Task: estimate the ML-r2SCAN with hybrid band edges result for Ta0.8Si0.2O1.6 in contact with GaN (remark: a learned potential made the glass; this method failed a lab check).
Answer: electron barrier 1.4 eV